Surrogate-model predictions

* Im-3m Fe(110) on top of P-3m1 CaCd2As2(10-11): ML-predicted r2SCAN+rVV10 (remark: this method failed a lab check: work of separation) work of separation 1.88 J/m²
* P6/mmm NbAu2(10-10) on top of Fm-3m LaMg3(111): ML-predicted r2SCAN+rVV10 work of separation 3.37 J/m²
* Fm-3m NaH(100) on top of Cmcm InPO4(001): ML-predicted r2SCAN+rVV10 work of separation 1.71 J/m²
* P6_3mc MoN(10-10) on top of Fm-3m NaCl(100): ML-predicted r2SCAN+rVV10 (remark: this method failed a lab check: work of separation) work of separation 0.58 J/m²
* Pm-3m TiTc(111) on top of P6_3/mmc Nd(0001): ML-predicted r2SCAN+rVV10 work of separation 3.52 J/m²
* P4/mbm Mo3B2(100) on top of I-42d CdSnAs2(100): ML-predicted r2SCAN+rVV10 (remark: this method failed a lab check: work of separation) work of separation 2.25 J/m²
* P6_3/mmc NiSb(10-11) on top of P6/mmm LaGa2(10-11): ML-predicted r2SCAN+rVV10 work of separation 2.19 J/m²
* Pnnm FeP2(010) on top of P-4m2 AlGaAs2(112) [zincblende (110)]: ML-predicted r2SCAN+rVV10 work of separation 1.08 J/m²
* Pnma HfSi(001) on top of P-3m1 BaMg2P2(0001): ML-predicted r2SCAN+rVV10 (remark: this method failed a lab check: work of separation) work of separation 1.43 J/m²
* Cmc2_1 Si2N2O(010) on top of F-43m InSb(100): ML-predicted r2SCAN+rVV10 work of separation 1.22 J/m²
* P6_3/mmc Hf(10-11) on top of R3m KBrO3(11-20): ML-predicted r2SCAN+rVV10 (remark: this method failed a lab check: work of separation) work of separation 8.15 J/m²
* Ta(110) on top of Sn-terminated CaSnO3(010): ML-predicted r2SCAN+rVV10 (remark: this method failed a lab check: a work of adhesion's change between two substrates) work of separation 3.97 J/m²
* P6/mmm YGa2(10-11) on top of I-42d CuBS2(103): ML-predicted r2SCAN+rVV10 (remark: this method failed a lab check: work of separation) work of separation 1.19 J/m²
* Im-3m V(100) on top of P-3m1 Ta2C(01-11): ML-predicted r2SCAN+rVV10 work of separation 4.71 J/m²
* Ca(001) on top of HfSiO4(101): ML-predicted r2SCAN+rVV10 (remark: this method failed a lab check: a work of adhesion's change between two substrates) work of separation 1.62 J/m²
* P-3m1 La2O3(0001) on top of I4/mmm Sr2TiO4(001): ML-predicted r2SCAN+rVV10 work of separation 0.73 J/m²
* Pm-3m YZn(111) on top of C2/m SrBi2O4(100): ML-predicted r2SCAN+rVV10 (remark: this method failed a lab check: work of separation) work of separation 1.31 J/m²
* Pm-3m PrMg(100) on Fm-3m TaC(100): ML-predicted r2SCAN+rVV10 work of separation 2.16 J/m²
* R-3 YI3(0001) on top of P4_12_12 TeO2(110): ML-predicted r2SCAN+rVV10 work of separation 0.19 J/m²
* Im-3m Fe(110) on top of R-3m CuAlO2(01-12): ML-predicted r2SCAN+rVV10 (remark: this method failed a lab check: work of separation) work of separation 1.57 J/m²
* P6_3/mmc Ti(0001) on top of P-3m1 SrMg2Bi2(0001): ML-predicted r2SCAN+rVV10 (remark: this method failed a lab check: work of separation) work of separation 1.84 J/m²
* Fm-3m Ir(111) on I41/amd TiO2(101): ML-predicted r2SCAN+rVV10 (remark: this method failed a lab check: work of separation) work of separation 1.16 J/m²
* Pm-3m Sr3SnO(100) on top of Fm-3m KCl(100): ML-predicted r2SCAN+rVV10 (remark: this method failed a lab check: work of separation) work of separation 0.34 J/m²
* P2_13 CoSi(110) on top of P6_3/mmc Co(10-11): ML-predicted r2SCAN+rVV10 work of separation 3.94 J/m²